Ag<sub>2</sub>In<sub>2</sub>SiSe<sub>6</sub> (Cc) was studied in ML-r²SCAN+rVV10, where its formation energy equals -0.5 eV/atom.

the titanium aluminum carbide 312/silicon(100) contact was studied in ML-r²SCAN with HSE06 band edges (remark: this method failed a lab check), where its electron barrier equals 0.3 eV.

titanium-tellurium glass (24 at.% Ti and 76 at.% Te) was studied in ML-r²SCAN with HSE06's shift (remark: a learned potential made the glass; this method failed a lab check), where its predicted Tauc gap equals 0.9 eV.

Neutral V<sub>O</sub> in Ca<sub>3</sub>CuPtO<sub>6</sub> (C2/c) (O-rich) was studied in ML-r2SCAN, where its formation energy equals 2.8 eV.

Within ML-r2SCAN, LiLuHf4Zr15O39 (P1) is found to have a bulk modulus of 190 GPa.

Within ML-r²SCAN with HSE06 band edges, VGe2 on CdS(10-10) (remark: this method failed a lab check) is found to have an electron barrier of 0.2 eV.

Within ML-r²SCAN+rVV10, the cadmium–magnesium anti-site defect pair in ordered Mg<sub>0.25</sub>Cd<sub>0.75</sub>Se (P-43m) (charge: 0) is found to have an energy to exchange two nearby atoms of 0.0 eV.

TlCd<sub>3</sub>Cl<sub>7</sub> (C2/m) was studied in ML-r2SCAN, where its electronic permittivity by r2SCAN equals 3.5.

Within ML-r²SCAN+rVV10, 1L-Bi<sub>2</sub>Te<sub>3</sub> contacted by bismuth(0001) is found to have a unrelaxed work of separation of 0.3 J/m².

C<sub>3</sub>H<sub>5</sub>NO(010) surface (P2<sub>1</sub>/c) (from the bulk band edges) was studied in ML-HSE06, where its ionization potential equals 6.4 eV.

Within ML-r2SCAN, MnFePdGa (P-4m2) is found to have a predicted band gap of 0.0 eV.

P4<sub>2</sub>/nmc zirconia(101) covered by P4/mmm iron platinum (001) was studied in ML-r²SCAN+rVV10 with HSE06 band edges (remark: this method failed a lab check), where its electron barrier equals 1.4 eV.